Machine-learning estimates, not calculations

monoclinic HfO2, scandium substituting for hafnium paired with substitutional silicon on the hafnium sublattice; surrogate HSE06; binding energy, neutral complex from neutral partners: 0.68 eV